According to ML-r2SCAN, manganese titanium antimonide (MnTiSb₂) (P2/c) has an energy change from FM to the most stable non-FM ordering of 6 meV per magnetic atom.